Formula	Space group	Case	Functional	Remark	Result
triclinic CaSiO₃	P1̄, no. 2	Zr substitutional on Si, in the growth that favours it most	ML-r2SCAN with HSE06 band edges	further charges may be stable	formation energy (E_F = E_g/2) 1.7 eV
K solute in Ir at 400 K	-	-	ML-r²SCAN	-	Gibbs energy of GB segregation -2.1 eV
tetragonal SnZr₂O₂	I4/mmm, no. 139	-	ML-GGA-PBEsol	-	estimated energy gap 0.0 eV
tetragonal GePoO₄	I4₁/a, no. 88	O vacancy	ML-r2SCAN with HSE06 band edges	further charges may be stable	E(0/+1) - E_VBM 2.4 eV